Estimates, from a fitted model

Columns: ML-estimated band gap [electronvolts]; ML-estimated highest phonon frequency [cm⁻¹]; ML-estimated hardness [GPa]
O4SbTe = 3.8 799 4.8
CsNbW0.1S1.9O7 = 3.2 1174 3.1
Cu1.92Zn0.98Ge0.1728Sn0.0072Si0.85Se4 = 1.9 421 3.2
V2K3CuSe12 = 1.1 365 1.3
Cs1.5Rb0.5Mo2O7 (cesium rubidium molybdenum oxide) (P21/c, monoclinic) = 3.4 977 2.2
AlAs2FeNa = 0.72 375 3.6
As2CeRb2S7 = 1.9 447 1.2
Er2Lu2O21Te6Yb2 = 3.2 807 5.8
KAl2SbO5 = 4.3 919 5.4
Mg0.94Cu0.06O = 3.8 537 11
Li0.5GePb1.65Ba0.1S4 = 2.1 466 1.4
Sm2Pb2O7 (samarium lead oxide) = 2.7 648 9
Ba3P2S8 = 3.4 592 2.3
Na0.12Rb1.88TbO3 (sodium rubidium terbium oxide) = 3.8 606 2.8
SrKInSe3 (strontium potassium indium selenide) = 2.6 232 1.2
Dy1.8Ho0.2O3 (dysprosium holmium oxide) = 5.2 616 8
RbYSe2 (rubidium yttrium selenide) (P212121, orthorhombic) = 3.2 192 1.6
K0.25Zn2Tl0.75BCl2O3 = 5.0 1232 2.6
AgCa6FeO10Pd = 1.8 633 6.7
Cl6H8S2Te = 3.5 2187 0.56
KCd0.85Mg0.15As (potassium cadmium magnesium arsenide) = 0.58 249 2.0
Rb7Na3Sn6S17 (rubidium sodium tin sulfide) = 2.8 390 1.1
RbCu2Cl3 (rubidium copper chloride) = 4.1 255 0.80
CdGe2Na2O6 = 3.9 848 4.1
Mo0.39W0.61S2 = 2.0 461 6.4
CaCdSe4Si (Ama2, orthorhombic) = 2.8 429 2.3
LiMgS3Sb = 2.1 376 1.6
Ca1.812H2.618Cl0.75Br0.25 = 3.8 1124 2.5
Mn0.1Ni0.9Br2 (manganese nickel bromide) = 2.7 276 1.2
Tl2TaV2S6 (thallium tantalum vanadium sulfide) = 0.58 414 2.2
As3CoGe3 = 0.51 296 6.1
SrBiTe0.75Se2.25 = 0.54 166 1.0